These calculated values have been blurred a little, so none is exact

When a chlorine substitutional on carbon in zinc-blende SiC is calculated with approximate HSE06 hybrid DFT, the (1+/2+) defect level above the top of the valence band is 1.37 eV.
We ran approximate HSE06 hybrid DFT on a zinc divacancy in wurtzite ZnO (remark: the host may rearrange around v_Zn–v_Zn(0); the host may rearrange around v_Zn–v_Zn(-1)) and found that its (1−/0) defect level above the top of the valence band is 0.67 eV.
We ran approximate r2SCAN meta-GGA on the tin–vacancy pair moving on the hafnium sublattice in HfO2 [No. 14] (monoclinic, q = -4) and found that its migration energy barrier along the [0 0 1] direction is 2.21 eV.
We ran approximate HSE06 hybrid DFT on C on O's site next to Ga on Al's site in alpha-Al2O3 [R-3c] and found that its (2+/3+) defect level above the top of the valence band is 1.48 eV.
We ran approximate HSE06 hybrid DFT on a hafnium substitutional on zirconium neighboring a titanium substitutional on zirconium in baddeleyite (ZrO2) and found that its association energy (positive means attraction) for Hf_Zr⁰ + Ti_Zr¹⁻ ⇌ (Hf_Zr–Ti_Zr)¹⁻ is 0.08 eV.
When a sulfur substitutional on nitrogen neighboring a native nitrogen interstitial in wurtzite AlN [No. 186] is calculated with approximate HSE06 hybrid DFT (remark: the host may rearrange around S_N–N_i(+2)), the (1+/2+) defect level above the top of the valence band is 1.91 eV.
We ran approximate HSE06 hybrid DFT on a germanium substitutional on gallium neighboring a native nitrogen interstitial in wurtzite GaN [No. 186] and found that its association energy (positive means attraction) for Ge_Ga¹⁺ + N_i¹⁺ ⇌ (Ge_Ga–N_i)²⁺ is -0.26 eV.
We ran approximate r2SCAN meta-GGA on argon hopping between interstitial positions in GaSb [No. 216] (zinc-blende, q = 0) and found that its migration barrier in all three dimensions is 1.65 eV.
We ran approximate HSE06 hybrid DFT on Be on B's site next to C on N's site in BN [F-43m] and found that its (1−/0) defect level below the bottom of the conduction band is 4.56 eV.
We ran approximate HSE06 hybrid DFT on a titanium substitutional on hafnium neighboring a vacancy on the silicon sublattice in HfSiO4 [No. 141] (remark: Ti_Hf–v_Si(-4) may not be converged; the host may rearrange around Ti_Hf–v_Si(-5); Ti_Hf–v_Si(-5) may not be converged; Ti_Hf–v_Si can rearrange into a lower defect) and found that its (5−/4−) defect level above the top of the valence band is 6.11 eV.
When a magnesium substitutional on silicon neighboring a magnesium substitutional on silicon in quartz (SiO2) [No. 154] is calculated with approximate HSE06 hybrid DFT (remark: Mg_Si–Mg_Si(-3) may not be converged; Mg_Si–Mg_Si(-4) may not be converged; Mg_Si–Mg_Si can rearrange into a lower defect), the (4−/3−) defect level below the bottom of the conduction band is 1.91 eV.
We ran approximate HSE06 hybrid DFT on a tantalum substitutional on molybdenum neighboring a vacancy on the sulfur sublattice in 2H-MoS2 [No. 194] and found that its association energy (positive means attraction) for Fermi level at the conduction band minimum is -0.57 eV.
We ran approximate HSE06 hybrid DFT on a beryllium substitutional on gallium neighboring a zinc substitutional on gallium in CuAu-I ordered InGaAs2 (alloy in an ordered configuration) and found that its association energy (positive means attraction) for Be_Ga¹⁻ + Zn_Ga¹⁻ ⇌ (Be_Ga–Zn_Ga)²⁻ is -0.56 eV.
We ran approximate HSE06 hybrid DFT on Al on Mg's site next to B on Mg's site in MgO [Fm-3m] (remark: Al_Mg–B_Mg(-1) has rearranged away from the named sites; Al_Mg–B_Mg can rearrange into a lower defect; some electrons of B_Mg(-2) may be the host's own) and found that its association energy (positive means attraction) for Al_Mg¹⁺ + B_Mg²⁻ ⇌ (Al_Mg–B_Mg)¹⁻ is 1.45 eV.
We ran approximate HSE06 hybrid DFT on a gallium substitutional on hafnium neighboring a titanium substitutional on hafnium in HfZrO4 [No. 7] (alloy in an ordered configuration) and found that its association energy (positive means attraction) for neutral defects is 0.44 eV.
We ran approximate HSE06 hybrid DFT on a fluorine substitutional on oxygen neighboring a vacancy on the strontium sublattice in tetragonal SrTiO3 [No. 140] (remark: sensitive to the host's soft mode; the perfect host can distort, which the reference lacks; the host may rearrange around v_Sr(0)) and found that its association energy (positive means attraction) for neutral defects is 2.16 eV.
When a tellurium substitutional on arsenic neighboring a vacancy on the aluminum sublattice in zinc-blende AlAs [No. 216] is calculated with approximate HSE06 hybrid DFT (remark: v_Al can rearrange into a lower defect), the association energy (positive means attraction) for Fermi level in the middle of the gap is 1.22 eV.
When Al on Y's site next to Hf on Y's site in cubic Y2O3 [Ia-3] is calculated with approximate HSE06 hybrid DFT, the association energy (positive means attraction) for Fermi level at the host's own trapped hole's level is -0.22 eV.
When a calcium substitutional on gallium neighboring a lithium substitutional on gallium in β-Ga2O3 is calculated with approximate HSE06 hybrid DFT, the association energy (positive means attraction) for Ca_Ga¹⁻ + Li_Ga²⁻ ⇌ (Ca_Ga–Li_Ga)³⁻ is -0.96 eV.
We ran approximate r2SCAN meta-GGA on Sb migration by the interstitial mechanism in TiO2 [I41/amd] (anatase, charge +5) (remark: In r2SCAN a form with the displaced host atom further from the guest, or the host further rearranged, lies up to 0.4 eV below the lowest compact form) and found that its migration barrier in all three dimensions is 1.77 eV.
When zirconium hopping between interstitial positions in In2O3 [No. 206] (bixbyite, q = +4) is calculated with approximate HSE06 hybrid DFT (remark: In r2SCAN a form with the displaced host atom further from the guest, or the host further rearranged, lies up to 0.8 eV below the lowest compact form; The lowest form's or the saddle's largest moves, in the smaller cell and then in HSE06, add up to over 0.8 Å, so HSE06's value is less sure), the migration barrier in all three dimensions is 1.7 eV.
When a fluorine substitutional on oxygen neighboring a gallium substitutional on tin in rutile SnO2 [No. 136] is calculated with approximate HSE06 hybrid DFT, the association energy (positive means attraction) for Fermi level in the middle of the gap is 1.01 eV.
When boron on a lattice site neighboring interstitial fluorine in alpha-Ge is calculated with approximate HSE06 hybrid DFT, the association energy (positive means attraction) for B_Ge¹⁻ + F_i¹⁻ ⇌ (B_Ge–F_i)²⁻ is -0.03 eV.
When a lithium substitutional on zinc neighboring a vacancy on the gallium sublattice in InGaZnO4 [No. 10] (alloy in an ordered configuration) is calculated with approximate HSE06 hybrid DFT (remark: the host may rearrange around Li_Zn–v_Ga(+1); Li_Zn–v_Ga(0) can rearrange into a lower defect; Li_Zn–v_Ga can rearrange into a lower defect), the (0/1+) defect level above the top of the valence band is 0.88 eV.
When a niobium substitutional on tungsten neighboring interstitial hydrogen in 2H-WSe2 is calculated with approximate HSE06 hybrid DFT, the association energy (positive means attraction) for Fermi level at the conduction band minimum is 0.23 eV.
When germanium on a lattice site neighboring oxygen on a lattice site in cubic diamond (C) is calculated with approximate HSE06 hybrid DFT, the association energy (positive means attraction) for Ge_C⁰ + O_C⁰ ⇌ (Ge_C–O_C)⁰ is 2.25 eV.
We ran approximate r2SCAN meta-GGA on helium hopping between interstitial positions in TaN [No. 187] (WC-type) and found that its migration energy barrier along the [0 0 1] direction is 0.66 eV.
We ran approximate HSE06 hybrid DFT on a selenium substitutional on arsenic neighboring a zinc substitutional on gallium in zinc-blende GaAs [No. 216] and found that its association energy (positive means attraction) for Se_As¹⁺ + Zn_Ga¹⁻ ⇌ (Se_As–Zn_Ga)⁰ is 0.38 eV.
We ran approximate HSE06 hybrid DFT on indium on a lattice site neighboring tellurium on a lattice site in c-Si and found that its (0/1+) defect level above the top of the valence band is 0.82 eV.
When lithium hopping between interstitial positions in SiGe [No. 216] (ordered zinc-blende, q = +1) is calculated with approximate r2SCAN meta-GGA, the migration barrier in all three dimensions is 0.25 eV.
When a calcium substitutional on lanthanum neighboring interstitial hydrogen in rhombohedral perovskite LaAlO3 is calculated with approximate HSE06 hybrid DFT, the association energy (positive means attraction) for Fermi level at the valence band maximum is 0.22 eV.
We ran approximate r2SCAN meta-GGA on tantalum hopping between interstitial positions in La2O3 [No. 164] (hexagonal, q = +2, unpaired electrons: 3) and found that its barrier to migration along the (0 0 1) plane is 2.22 eV.